# Surrogate-model predictions for possibly hypothetical materials (not calculations)

ML-r2SCAN meta-GGA predicts that Ca2OTe in Pcca has a CBM effective mass of 0.53 m_e.
ML-r2SCAN meta-GGA predicts that neutral v_Te in monoclinic TiNbTe₃ in Cm, #8 (Te-rich regime) has a formation energy of 2.93 eV.
ML-r2SCAN on a learned potential's paths gives migration of the Pd vacancy in cubic Pd₃Te in Pm3̄n, #223 (path: the easiest) a migration energy ΔEm of 0.51 eV.
ML-r2SCAN meta-GGA predicts that orthorhombic Al₄Mo₅As₂O₂₂ in Pbam, #55 has an effective mass of a hole (m*h) of 7.8 m_e.
ML-r2SCAN meta-GGA predicts that orthorhombic gallium(III) phosphate (GaPO₄) in Cmmm, #65 (remark: without LO-TO splitting) has a maximum zone-center phonon frequency (no LO-TO splitting) of 946 1/cm.
ML-r2SCAN meta-GGA gives tetragonal NbCuGe₂ in P4/nmm, #129 a predicted band-gap energy of 0.00 eV.
ML-r2SCAN with HSE06 band edges gives a NbH₂/InGaAs₂(001) Schottky contact (remark: this method failed a lab check) an n-type SBH of -0.15 eV.
ML-r2SCAN+rVV10 predicts that the (010) surface of KCOF3 in P21/c has an ionization potential of 7.81 eV.